Formula & Space group & Functional & Effective mass of electrons [m_0] \\
\hline
CdMg(SO4)2 & R-3, No. 148 & ML-r2SCAN & 0.55 \\
Ni3Sn2H4O9 & P31m, No. 157 & ML-r2SCAN+U+rVV10 & 0.39 \\
PrY15Mo16O48 & Cm & ML-r2SCAN+U & 4.3 \\
Na3Gd(BO3)2 & Cc, No. 9 & ML-r2SCAN & 0.58 \\
Li5V4O12F & P21/c, No. 14 & ML-r2SCAN+rVV10 & 12.1 \\
Li2PbSnS4 & I-42d, No. 122 & ML-r2SCAN & 0.62 \\
K4HgF7 & C2/m, No. 12 & ML-r2SCAN & 19.9 \\
Mg2Mn3O8 & C2/m, No. 12 & ML-r2SCAN+U & 2.37 \\
K6Si2Pt3Rh6O22 & P-1, No. 2 & ML-r2SCAN & 7.4 \\
BaMgMo2O8 & P-3m1, No. 164 & ML-r2SCAN & 5.2 \\
N18H10F4 & P-1, No. 2 & ML-r2SCAN+rVV10 & 7.2 \\
CaTi3Nb4O17 & Cmcm, No. 63 & ML-r2SCAN & 1.11 \\